Estimated by a model fitted to DFT

With surrogate r2SCAN+rVV10, we obtain for body-centered tetragonal In(101) grown on hexagonal NbN(10-11) an interfacial work of separation of 2.6 J/m^2. With surrogate r2SCAN+rVV10, we obtain for R-3c CaCO3(10-14) on I-42m Ag2BaGeS4(110) an interfacial work of separation of 0.52 J/m^2.